| Crystal | Space group | System | Functional | Remark | Result |
|---|---|---|---|---|---|
| francisite-type ErCu3O2(SeO3)2Cl | - | - | ML-r²SCAN | - | frequency of the highest longitudinal optical (LO) mode at the Γ point 836 cm^-1 |
| Y2Zr2CuAg2Rh | #127 | - | ML-r²SCAN | - | minimum plasma frequency 3.03 eV |
| CoPtH | #123 | - | ML-r²SCAN | - | ρλ along the worst axis 15.7 ×10⁻¹⁶ Ω m² |
| cubic LuRh2(110) contact to tetragonal Bi2O2Se(101) | - | - | ML-r2SCAN+rVV10 with HSE06 band edges | this method failed a lab check | hole injection barrier 1.44 eV |
| Ca3LaRhSe6 | #167 | at T = 300 K | ML-r²SCAN | - | median phonon mean free path for heat conduction 7.3 nm |
| NaY3Se4 | #166 | - | ML-r²SCAN | - | lowest of the three principal unscreened plasma energies 1.34 eV |
| SnMnPdAl5 | #107 | - | ML-r²SCAN | - | average sound speed v_avg 3.29 km/s |
| NbFe4Rh | F-43m | - | ML-r²SCAN | - | logarithmic volume derivative of the magnetic moment 1.06 |
| Ca2Bi2O5 | P4/mmm | - | ML-r²SCAN | - | spectral extent of optical hyperbolicity 0.246 eV |
| Ra11CaV24S72 | Pm | - | ML-r²SCAN | - | crystal binding energy relative to isolated atoms 4.48 eV per atom |
| Sc2TiSi3Os3W | #174 | - | ML-r²SCAN | - | saturation magnetization 0.012 T |
| Y3CoGaS7 | #65 | - | ML-r²SCAN | - | energy offset of the next same-spin conduction band 0.31 eV |